Approximate values from a learned model for real and hypothetical materials

ML-r2SCAN with HSE06 band edges gives a Tb substitutional on Ba (Tb_{Ba}) in Ba₃(BO₃)P in P6₃/mmc, No. 194 (at the defect's most favorable μ limit) (remark: further charges may be stable) a formation energy (E_F = E_g/2) of 0.70 eV.
ML-r2SCAN+rVV10 with HSE06 band edges gives a Mg substitutional on Ga (Mg_{Ga}) in In₇GaP₈ in F-43m, No. 216 (at the defect's most favorable μ limit) (remark: further charges may be stable) a formation energy (E_F = E_g/2) of 0.14 eV.
ML-r2SCAN with HSE06 band edges gives a vacant In site (Va_{In}) in Rb₄In₂Te₅ in P-1, No. 2 (at the defect's most favorable μ limit) (remark: further charges may be stable) a formation energy (E_F = E_g/2) of 1.12 eV.
ML-r2SCAN with HSE06 band edges predicts that a N substitutional on O (N_{O}) in Sr₃Ga₂O₆ in I4/mmm, No. 139 (at the defect's most favorable μ limit) (remark: further charges may be stable) has a formation energy (E_F = E_g/2) of 2.20 eV.
an ML model of the study of a defect (r2SCAN, against HSE06's band edges) gives interstitial C (Cᵢ) in HgZn₄BeTe₆ in P-42₁m, No. 113 (remark: further charges may be stable) an energy of formation of the defect with the Fermi energy at the gap centre, in the growth limit that favours it of 4.61 eV.
an ML model of the study of a defect (r2SCAN, against HSE06's band edges) gives interstitial Na (Naᵢ) in Al₇BN₈ in Cm, No. 8 (remark: further charges may be stable) an energy of formation of the defect with the Fermi energy at the gap centre, in the growth limit that favours it of 2.82 eV.
ML-r2SCAN+rVV10 with HSE06 band edges predicts that N on S's site in Rb2S2 in P-62m (in the growth that favours it most) (remark: further charges may be stable) has a formation energy (E_F = E_g/2) of 3.54 eV.
an ML model of the study of a defect (r2SCAN, against HSE06's band edges, with one trapped carrier's self-interaction removed) predicts that an As substitutional on Ge (As_{Ge}) in AgGePS in Pca2₁, No. 29 (remark: further charges may be stable) has an energy of formation of the defect with the Fermi energy at the gap centre, in the growth limit that favours it of 1.05 eV.
ML-r2SCAN+rVV10 with HSE06 band edges gives a vacant Al site (Va_{Al}) in K₃Al₂P₃ in P2₁/m, No. 11 (at the defect's most favorable μ limit) (remark: further charges may be stable) a formation energy (E_F = E_g/2) of 1.92 eV.
an ML model of the study of a defect (r2SCAN+rVV10, against HSE06's band edges) predicts that interstitial Ni (Niᵢ) in Ag₂SnTe₂Se in Cmc2₁, No. 36 (remark: further charges may be stable) has an energy of formation of the defect with the Fermi energy at the gap centre, in the growth limit that favours it of 1.37 eV.
an ML model of the study of a defect (r2SCAN+rVV10, against HSE06's band edges) gives a Te substitutional on Cl (Te_{Cl}) in NaUCl₆ in C2/m, No. 12 (remark: further charges may be stable) an energy of formation of the defect with the Fermi energy at the gap centre, in the growth limit that favours it of 1.53 eV.
ML-r2SCAN with HSE06 band edges predicts that N on Se's site in LiAsSe2 in Cc (in the growth that favours it most) (remark: further charges may be stable) has a formation energy (E_F = E_g/2) of 2.65 eV.
ML-r2SCAN+rVV10 with HSE06 band edges gives a vanadium substitutional on Ga in Ga₂TeS₂ in I4₁md, No. 109 (at the defect's most favorable μ limit) (remark: further charges may be stable) a formation energy (E_F = E_g/2) of 1.11 eV.
ML-r2SCAN with HSE06 band edges gives a vacant Cl site (Va_{Cl}) in C₁₄H₈Cl₂N₂O₄ in P-1, No. 2 (at the defect's most favorable μ limit) (remark: further charges may be stable) a formation energy (E_F = E_g/2) of 1.42 eV.
an ML model of the study of a defect (r2SCAN, against HSE06's band edges) gives interstitial H (Hᵢ) in In₂GaCoAs₄ in P6₃/m, No. 176 (remark: further charges may be stable) an energy of formation of the defect with the Fermi energy at the gap centre, in the growth limit that favours it of 1.22 eV.
ML-r2SCAN with HSE06 band edges predicts that interstitial S in Sr3CaS4 in P4/mmm (in the growth that favours it most) (remark: further charges may be stable) has a formation energy (E_F = E_g/2) of 1.45 eV.
ML-r2SCAN with HSE06 band edges predicts that N on O's site in SrSn2O5 in Cmcm (in the growth that favours it most) (remark: further charges may be stable) has a formation energy (E_F = E_g/2) of 3.02 eV.
ML-r2SCAN with HSE06 band edges gives Ho on Mg's site in Mg2SiO4 in P-3m1 (in the growth that favours it most) (remark: further charges may be stable) a formation energy (E_F = E_g/2) of 0.54 eV.
an ML model of the study of a defect (r2SCAN, against HSE06's band edges) gives a Fe substitutional on Mg (Fe_{Mg}) in MgZnO₂ in P3m1, No. 156 (remark: further charges may be stable) an energy of formation of the defect with the Fermi energy at the gap centre, in the growth limit that favours it of -0.42 eV.
ML-r2SCAN with HSE06 band edges predicts that a Cr substitutional on Ga (Cr_{Ga}) in Ga₈SbAs₇ in F-43m, No. 216 (at the defect's most favorable μ limit) (remark: further charges may be stable) has a formation energy (E_F = E_g/2) of 1.22 eV.
ML-r2SCAN with HSE06 band edges gives a Ni substitutional on Zn (Ni_{Zn}) in Mg₃ZnO₄ in P4/mmm, No. 123 (at the defect's most favorable μ limit) (remark: further charges may be stable) a formation energy (E_F = E_g/2) of -0.19 eV.
ML-r2SCAN+rVV10 with HSE06 band edges gives a vacant Sb site (Va_{Sb}) in tetragonal KSbF₆ in P4₂/mcm, No. 132 (at the defect's most favorable μ limit) (remark: further charges may be stable) a formation energy (E_F = E_g/2) of 6.11 eV.
ML-r2SCAN with HSE06 band edges predicts that a vacant K site (Va_{K}) in KPr₂AgS₄ in Cmcm, No. 63 (at the defect's most favorable μ limit) (remark: further charges may be stable) has a formation energy (E_F = E_g/2) of 0.44 eV.
ML-r2SCAN with HSE06 band edges gives interstitial O in SrB2O4 in P21/c (in the growth that favours it most) (remark: further charges may be stable) a formation energy (E_F = E_g/2) of 2.47 eV.
an ML model of the study of a defect (r2SCAN, against HSE06's band edges) gives interstitial H in Zr3N4 in Pnma (remark: further charges may be stable) an energy of formation of the defect with the Fermi energy at the gap centre, in the growth limit that favours it of 0.66 eV.
ML-r2SCAN with HSE06 band edges predicts that Be on B's site in YWB4 in Pbam (in the growth that favours it most) (remark: further charges may be stable) has a formation energy (E_F = E_g/2) of 0.68 eV.
ML-r2SCAN with HSE06 band edges predicts that Nb on S's site in Cd4BeS5 in I-4 (in the growth that favours it most) (remark: further charges may be stable) has a formation energy (E_F = E_g/2) of 3.42 eV.
an ML model of the study of a defect (r2SCAN, against HSE06's band edges) gives a B substitutional on N (B_{N}) in Hf₂(CN₂)N₂ in P-3m1, No. 164 (remark: further charges may be stable) an energy of formation of the defect with the Fermi energy at the gap centre, in the growth limit that favours it of 5.79 eV.
an ML model of the study of a defect (r2SCAN+rVV10, against HSE06's band edges, with one trapped carrier's self-interaction removed) gives Li on Mg's site in MgCd3Te4 in P-43m (remark: further charges may be stable) an energy of formation of the defect with the Fermi energy at the gap centre, in the growth limit that favours it of 0.20 eV.
an ML model of the study of a defect (r2SCAN+rVV10, against HSE06's band edges) gives interstitial Be (Beᵢ) in Ag₉AlS₆ in P1, No. 1 (remark: further charges may be stable) an energy of formation of the defect with the Fermi energy at the gap centre, in the growth limit that favours it of 1.49 eV.
ML-r2SCAN+rVV10 with HSE06 band edges predicts that a La substitutional on Te (La_{Te}) in Cu₂GaAlTe₄ in I-4, No. 82 (at the defect's most favorable μ limit) (remark: further charges may be stable) has a formation energy (E_F = E_g/2) of 3.45 eV.
ML-r2SCAN+rVV10 with HSE06 band edges predicts that a P interstitial (Pᵢ) in Ca₃Ga₂P₄ in Pnnm, No. 58 (at the defect's most favorable μ limit) (remark: further charges may be stable) has a formation energy (E_F = E_g/2) of 1.56 eV.